Machine-learning estimates, not calculations

AgCl(100)/LaCuOS(101) interface by estimated r2SCAN+rVV10 => work of separation 0.93 J m-2
NbSi$_{2}$(0001)/YPd$_{3}$(110) interface by estimated r2SCAN+rVV10 => work of separation 3.77 J m-2
P-43m Cu3NbS4(100) on Fm-3m LiF(100) by estimated r2SCAN+rVV10 => work of separation 0.42 J m-2
Ta(110)/Tc(0001) interface by estimated r2SCAN+rVV10 => work of separation 5.29 J m-2
P-3m1 PtTe2(0001) on P63/mcm Sc5Si3(0001) by estimated r2SCAN+rVV10 => work of separation 1.85 J m-2
PrScO$_{3}$(001)/cubic CdS(110) interface by estimated r2SCAN+rVV10 => work of separation 1.2 J m-2
Ir$_{4}$Si$_{5}$(100)/Pd$_{2}$B(110) interface by estimated r2SCAN+rVV10 => work of separation 2.48 J m-2
I-42d ZnSnP2(101) on I41/amd ScPO4(100) by estimated r2SCAN+rVV10 => work of separation 0.43 J m-2